Estimated by a model fitted to DFT

Selenium at an arsenic site beside substitutional chlorine on the arsenic sublattice in zinc-blende AlAs (space group F-43m) was studied in surrogate HSE06, where its binding energy (positive if they attract) (Cl_As(0) + Se_As(+1) → Cl_As–Se_As(+1)) equals 0.38 eV.

Within ML-estimated HSE06, P at a site normally held by C next to a single Ni interstitial in 4H-SiC (space group P63mc) is found to have a binding energy (positive if they attract) (Fermi level at mid-gap) of 0.16 eV.

Nb substituting for Si in the first coordination shell of a single O interstitial in α-quartz SiO2 was studied in ML-predicted HSE06, where its fixed-charge binding energy for Nb_Si(+1) + O_i(+1) → Nb_Si–O_i(+2) equals -0.54 eV.

Within ML-HSE06, substitutional Si on the Sn site as a nearest neighbour of the Sn monovacancy in rutile SnO2 (space group P42/mnm) is found to have a binding energy (positive if they attract) (Si_Sn(0) + v_Sn(-4) → Si_Sn–v_Sn(-4)) of 0.82 eV.

The C-on-Zn substitution immediately neighbouring the Cr_i defect in zinc-blende ZnSe (space group F-43m) was studied in ML-predicted HSE06, where its binding energy for all-neutral constituents equals 1.62 eV.

A complex of an interstitial Cu atom and F occupying one O site at nearest-neighbour separation in tetragonal SrTiO3 was studied in estimated HSE06, where its association energy for F_O(+1) + Cu_i(+2) → F_O–Cu_i(+3) equals -0.13 eV.

Within estimated HSE06, a complex of the F_O substitutional defect and an interstitial Fe atom at nearest-neighbour separation in baddeleyite (ZrO2) is found to have a binding energy of the neutral pair of 0.42 eV.

The Hf-on-In substitution and a vacancy on the O sublattice on neighbouring sites in bixbyite In2O3 (space group Ia-3) was studied in ML-predicted HSE06, where its energy gain upon Hf_In(+1) + v_O(+1) + e⁻ → Hf_In–v_O(+1) equals -0.56 eV.

The As_N-C_Al pair in w-AlN was studied in surrogate HSE06, where its binding energy (positive if they attract) (As_N(0) + C_Al(+1) → As_N–C_Al(+1)) equals 1.99 eV.

O on F's site next to interstitial C in CaF2 (space group Fm-3m) was studied in estimated HSE06, where its energy gain upon O_F(-1) + C_i(0) → O_F–C_i(-1) equals 0.68 eV.

Within surrogate HSE06, the Ga_O-Sn_La pair in hexagonal La2O3 (space group P-3m1) is found to have a binding energy (positive if they attract) (Ga_O(-1) + Sn_La(-1) → Ga_O–Sn_La(-2)) of 1.37 eV.

O on the P site beside substitutional C on the In sublattice in zinc-blende InP was studied in estimated HSE06, where its neutral complex dissociation energy equals 1.63 eV.